Estimates, from a fitted model

# ML-estimated refractive index; ML-estimated compression modulus [GPa]; ML-estimated formation enthalpy [eV/atom]; ML-estimated energy gap [electron volts]
Li$_{2}$Ni$_{2}$(SO$_{4}$)$_{3}$ | 1.64 64 -1.73 4.68
Nd$_{4}$Fe$_{2}$O$_{9}$ | 2.15 139 -3.09 2.49
CsGd(WO$_{4}$)$_{2}$ | 2.01 88 -2.69 4.40
Ba$_{4}$Sr$_{0.95}$I$_{0.05}$F$_{10}$ | 1.47 60 -4.17 9.53
manganese monobromide | 2.15 23.1 -0.84 3.15
Mg7Ge3S12F2 | 2.10 58 -1.46 3.49
VH$_{5}$ | 2.05 24.3 0.07 3.40
SbInS$_{4}$ | 2.77 27.1 -0.40 2.06
In$_{3}$Ga$_{10}$Ag$_{5}$S$_{22}$ | 2.39 46.7 -0.76 2.55
K$_{2}$CuF$_{4}$(H$_{2}$O)$_{2}$ | 1.44 29.5 -1.87 3.59
C2/c Mg$_{3}$Ca$_{2}$Si$_{2}$N$_{6}$ | 2.13 129 -1.26 3.91
Cs$_{2}$TiSeO$_{6}$ | 1.77 34.8 -2.06 3.65
Tb$_{2}$Ge$_{4}$NiO$_{12}$ | 1.83 124 -2.44 4.15
NaMnBiTe$_{3}$ | 4.09 28.1 -0.51 0.53
BeSiP2 | 2.97 105 -0.50 2.02
Cs2Mg2S3O12 | 1.55 37.0 -2.19 7.49
OH$_{4}$CoF$_{3}$ | 1.43 26.2 -1.53 4.62
erbium aluminate | 1.95 211 -3.77 7.85
rubidium copper trifluoride | 1.61 48.5 -2.39 3.24
K$_{2}$VAg$_{7}$S$_{4}$O$_{19}$ | 1.79 51 -1.34 2.89
Cd$_{0.9}$Be$_{0.1}$Se | 2.52 56 -0.72 1.95
CaPtC$_{0.7372}$B$_{0.2328}$N$_{0.94}$ | 2.85 106 -0.70 1.23
TaCr$_{2}$SbO$_{8}$ | 2.20 195 -2.36 2.60
BeZn6Se7 | 2.46 69 -0.88 2.98
KY(MoS4)2 | 2.54 25.4 -1.01 1.85
AlCrAg$_{3}$C$_{6}$O$_{9}$ | 1.83 47.3 -1.12 2.96
SiSnO4 | 1.79 133 -2.50 4.93
RbGaAs$_{2}$O$_{7}$ | 1.69 62 -1.78 4.67
Sr$_{3}$Zn$_{3}$Cd$_{3}$W$_{2}$F$_{30}$ | 1.51 53 -2.96 5.67
Y0.28Hf0.72O1.9 | 2.07 175 -3.89 5.28
SrZn5Ge3P8 | 3.35 70 -0.39 1.31
ordered Ga$_{0.25}$In$_{0.75}$Sb | 3.97 48.8 -0.15 0.25